amorphous SiO2/HfO2 with an oxide layer of 75% V and 25% Al by ML-r2SCAN (remark: a learned potential made the glass; this method failed a lab check; the HfO2 is largely crystalline) -> threshold shift -0.069 V
Sr3B2S6 in R-3c, #167, As replacing S (As_S) by an ML model of the study of a defect (r2SCAN+rVV10, against HSE06's band edges) (remark: further charges may be stable) -> defect's formation energy in mid-gap, under the growth that favours it 2.05 eV
Y3N2S in P-3m1 by ML-r2SCAN -> shear modulus 97 GPa
Pd3P deposited on AlGaAs2(110) by ML-r2SCAN -> interface energy 0.52 J/m²
body-centered cubic Ni, dilute Sb impurity by ML-r2SCAN -> heat of solution from its element 0.03 eV
a-ZrO2/HfLa interface, with 2 O/nm² at the interface by ML-r2SCAN (remark: a learned potential made the glass; this method failed a lab check) -> effective work function 3.51 eV
(201)-oriented Nb8Ba3HO13 surface in Cmmm, #65 by ML-r2SCAN -> work function 2.55 eV
Sc2O2Se in P-1, #2 by ML-r2SCAN -> static dielectric constant 18.2
Pd2Lu2O5 in P4_2/m, #84 by ML-r2SCAN (remark: without LO-TO splitting) -> highest zone-center phonon 629 cm-1
Si0.54Sr0.27P0.19O1.825 glass by ML-r2SCAN+rVV10 (remark: a learned potential made the glass) -> density 3.00 g/cm³
amorphous SiO2/HfO2 gate stack with 75% P–25% Ga oxide dipole layer by ML-r2SCAN (remark: a learned potential made the glass; this method failed a lab check; the HfO2 is largely crystalline) -> threshold shift -0.298 V
FrRb3Co3GeF12 in Pm by ML-r2SCAN -> formation energy -2.59 eV/atom
Hg3Ga2Al4Te12 in P1, #1, at T = 300 K by ML-r2SCAN+rVV10 -> isotopically pure lattice thermal conductivity 1.15 W/(m K)
amorphous Si16As6Te30Se48 (at.%) by ML-r2SCAN+rVV10 (remark: a learned potential made the glass) -> Young's modulus 14.2 GPa
Cu2Mn15Mg2Sr4O28 in P2_1, #4 by ML-r2SCAN+U -> predicted band gap 0.66 eV
ZnTe/Al0.625Ga0.375As0.375Sb0.625 heterojunction, strained to GaAs (001) by ML-HSE06 + spin-orbit coupling (remark: this method failed a lab check) -> hole barrier from the first layer into the second -0.24 eV
KTa0.25Nb0.75O3/Ca0.5Pb0.5Zr0.5Sn0.5O3 heterojunction, strained to NdScO3 (001) by an ML model of a dielectric-dependent hybrid + spin-orbit coupling (remark: this method failed a lab check) -> electron barrier from the first layer into the second 2.22 eV
ZnAl2Se4 in P3m1, Zn vacancy, in the growth that favours it most by ML-r2SCAN with HSE06 band edges (remark: further charges may be stable) -> formation energy with Fermi level in mid gap 0.36 eV
Cu alloyed with Ga (T = 850 K) by ML-r2SCAN -> free energy of segregation to grain boundaries -0.22 eV
TiZr2Si2Ge in P-3, #147, neutral Ge monovacancy (V_Ge), Ge-rich regime by ML-r2SCAN -> formation energy 2.50 eV
(110)-oriented SnMgAs2 surface in I-42d, #122, from the bulk band edges by ML-HSE06 -> ionization potential 5.51 eV
(120)-oriented Cu4O3Br surface in Pmn2_1, #31 by ML-r2SCAN -> work function 5.59 eV
KOsAs2O8 in R-3, #148 by ML-r2SCAN -> hole mass 6.4 m_e
TaS3 in P-1, #2, P replacing S (P_S) by ML-DD-RSH-CAM (remark: further charges may be stable) -> transition level above valence band (+1/0) 0.52 eV
CuAl2Si2C4 in P21/c by ML-HSEsol -> formation energy -0.06 eV/atom
F-43m BP(110) on P-1 Te3SeO8(001) by ML-r2SCAN+rVV10 with HSE06 band edges -> valence offset (film less substrate) 1.91 eV
Sr6Ra2As2BrN3 in Pmm2, #25 by ML-r2SCAN+rVV10 -> formation energy -1.17 eV/atom
C18H16O5S in P-1, #2 by ML-r2SCAN+rVV10 -> electron effective mass 8.6 m_e
amorphous Hf61Nb22Si9Al8 oxide by ML-r2SCAN+rVV10 (remark: a learned potential made the glass) -> density 7.20 g/cm³
GeSeS in P2_1/c, #14 by ML-DD-r2SCANH with spin-orbit coupling -> predicted band gap 3.08 eV
bilayer FeBr2 by ML-r2SCAN+rVV10 (remark: this method failed a lab check) -> work of separation 0.214 J/m²
Mo(110)/BP(110) by ML-r2SCAN+rVV10 with HSE06 band edges -> electron barrier 1.27 eV